Calculated results with some random noise added

crystal  symmetry  system  method  remark  result
4H-SiC  -  Cl_C-Mg_Si pair  approximate HSE06  -  0/-1 level relative to the VBM 3.26 eV
m-HfO2  -  nearest-neighbor pair of a tantalum atom occupying a hafnium site and lutetium replacing a hafnium atom  approximate HSE06  -  ε(0/-1) − E_V 4.71 eV
alpha-quartz SiO2  P3221  O monovacancy paired with H at an interstitial site at nearest-neighbour distance  approximate HSE06  v_O–H_i(+3) is lower with its parts further apart; v_O–H_i(+3) may not be converged  binding energy (positive if they attract) (v_O(+2) + H_i(+1) → v_O–H_i(+3)) -1.69 eV
baddeleyite (ZrO2)  -  Cl in place of one O atom paired with Si in place of one Zr atom  approximate HSE06  -  +1/-1 level, VBM-referenced 4.78 eV
wurtzite GaN  -  Be on Ga's site next to a vacancy of N  approximate HSE06  -  binding energy associated with Be_Ga(-1) + v_N(+3) → Be_Ga–v_N(+2) 2.34 eV
bixbyite In2O3  -  substitutional Mo on the In site next to Ge on the In sublattice  approximate HSE06  -  binding energy for Ge_In(+1) + Mo_In(+2) → Ge_In–Mo_In(+3) -0.73 eV
zinc-blende CdTe  -  Ga on the Cd sublattice immediately neighbouring Ga substituting for Cd  approximate HSE06  -  neutral binding energy -0.26 eV
Hf0.5Zr0.5O2 in hafnia's polar orthorhombic form, with Hf and Zr in alternate (001) planes  -  N on O's site next to Sr on Hf's site  approximate HSE06  -  binding energy (attraction positive) for N_O(+1) + Sr_Hf(-2) → N_O–Sr_Hf(-1) 0.36 eV
MgO  Fm-3m  N_O-V_O pair  approximate HSE06  N_O–v_O(+5) may not be converged  binding energy of the complex formed via N_O(+3) + v_O(+2) → N_O–v_O(+5) -0.96 eV
α-Al2O3  -  Zr substituting for Al adjacent to substitutional N on the O site  approximate HSE06  -  binding energy of the complex formed via N_O(+1) + Zr_Al(+1) → N_O–Zr_Al(+2) 0.11 eV
bulk 2H-MoS2  -  substitutional Nb on the Mo site with N occupying one S site as its nearest neighbour  approximate HSE06  -  neutral-state association energy 0.44 eV
hafnon, HfSiO4  -  +2 state of mobile interstitial Ru  approximate HSE06  At the highest saddle the closed shell isn't the lowest electronic state; If the spin changes on the way, to 2 unpaired electrons, the barrier in r2SCAN could be as low as 1.84 eV; If the spin changes on the way, to 2 unpaired electrons, the barrier in HSE06 could be as low as 1.96 eV  migration energy (along [0 0 1]) 2.15 eV
wurtzite AlN  -  Zn on Al's site next to a vacancy of Al  approximate HSE06  Zn_Al–v_Al(-4) may not be converged; Zn_Al–v_Al can rearrange into a lower defect; v_Al can rearrange into a lower defect  complex binding energy for total charge -4 -1.36 eV
InGaZnO4  P2/m  single Hf atom replacing In and Sn substituting for Ga on neighbouring sites, an ordered alloy  approximate HSE06  Hf_In–Sn_Ga(+2) can rearrange into a lower defect  binding energy for Hf_In(+1) + Sn_Ga(+1) → Hf_In–Sn_Ga(+2) 0.14 eV
zircon, ZrSiO4  -  La occupying one Zr site in the first coordination shell of the Y_Zr substitutional defect  approximate HSE06  -  fixed-charge binding energy for La_Zr(0) + Y_Zr(0) → La_Zr–Y_Zr(0) 0.22 eV
silicon  -  antimony atom occupying a silicon site beside a Ge_Si substitution  approximate HSE06  -  binding energy evaluated at the conduction band's bottom -0.08 eV
anatase TiO2  -  Ti monovacancy next to substitutional Nb on the Ti site  approximate HSE06  the host may rearrange around Nb_Ti–v_Ti(+2); the host may rearrange around Nb_Ti–v_Ti(+1)  energy of the +2/+1 transition below the conduction band bottom 2.7 eV
hexagonal BN  -  one B atom in place of a host N atom paired with O at a site normally held by N at nearest-neighbour distance  approximate HSE06  -  ε(0/-1) above the valence band maximum 3.66 eV
wurtzite BeO  P63mc  nearest-neighbour configuration of an empty O lattice site and a vacancy on the O sublattice  approximate HSE06  -  -1/-2 level relative to the VBM 7.58 eV
hexagonal La2O3  P-3m1  F on O's site next to a vacancy of O  approximate HSE06  -  charge-conserving binding energy for F_O(-1) + v_O(-2) → F_O–v_O(-3) 0.33 eV